{"formula": "Y3TiO6", "sg": "P-1", "xc": "ML-r2SCAN+U", "G [GPa]": 63}
{"formula": "K(110) coating on LiCl(110) (rock salt structure)", "xc": "ML-r2SCAN+rVV10", "remark": "this method failed a lab check", "work of separation W_sep [J m⁻²]": 0.19}
{"formula": "amorphous Y68Te32 oxynitride with 28% N", "xc": "ML-HSE", "remark": "a learned potential made the glass", "predicted band gap (tail states included) [eV]": 3.14}
{"formula": "TaNb2Bi3O12", "sg": "P63/mmc, #194", "case": "N_O defect", "xc": "ML-HSE", "remark": "further charges may be stable", "ε(+/0) − E_v [eV]": 0.89}
{"formula": "In0.3125Al0.6875As0.5625P0.4375/GaSb on In0.125Al0.875As(001)", "xc": "ML-HSE06 + SOC", "remark": "this method failed a lab check", "valence band lineup (In0.3125Al0.6875As0.5625P0.4375 measured from GaSb) [eV]": -1.57}
{"formula": "N-terminated diamond(100) with a La3Sn7 overlayer", "xc": "ML-r2SCAN with HSE06 band edges", "remark": "this method failed a lab check", "Schottky barrier height for electrons [eV]": 3.46}
{"formula": "O12H14I2Hf2", "sg": "P21/c, #14", "xc": "ML-r2SCAN+rVV10", "m_e* [mₑ]": 2.42}
{"formula": "amorphous arsenic-antimony-selenium-sulfur (17 at.% As, 5 at.% Sb, 13 at.% Se and 65 at.% S)", "xc": "ML-r²SCAN", "remark": "a learned potential made the glass", "ε_s": 8.1}
{"formula": "orthorhombic Ca2Sn", "case": "Eu_Ca defect", "xc": "ML-HSE", "remark": "further charges may be stable", "ε(+/0) − E_v [eV]": 0.01}
{"formula": "Gd(SH)S", "sg": "P21/m, #11", "case": "at T = 300 K", "xc": "ML-r²SCAN", "monoisotopic lattice thermal conductivity [W/m·K]": 3.16}
{"formula": "Ni3Sn10Cl18F16", "sg": "P2/m, #10", "xc": "ML-r²SCAN", "static ε_r": 14.4}
{"formula": "amorphous Si71B13Al8Y8 oxynitride with 47% N", "xc": "ML-r²SCAN", "remark": "a learned potential made the glass", "ε_s": 7.22}
{"formula": "amorphous SiO2/HfO2 gate stack with 75% Sr–25% Ce oxide dipole layer", "xc": "ML-r²SCAN", "remark": "a learned potential made the glass; this method failed a lab check; the HfO2 is largely crystalline", "gate threshold voltage shift [V]": -0.912}
{"formula": "HfZn3Ga2S9", "sg": "P-1, #2", "xc": "ML-r2SCAN+rVV10 and PBEsol+U", "high-frequency relative permittivity": 6.59}
{"formula": "Sc2Te3", "sg": "R-3, #148", "case": "interchange of one Sc atom and one Te atom, charge: 0", "xc": "ML-r²SCAN", "site-exchange energy for two neighboring atoms [eV]": 6.88}
{"formula": "NaMgF3(010)/MgTi2O5(110) heterojunction", "xc": "ML-r2SCAN+rVV10 with HSE06 band edges", "valence band lineup (NaMgF3 measured from MgTi2O5) [eV]": -2.32}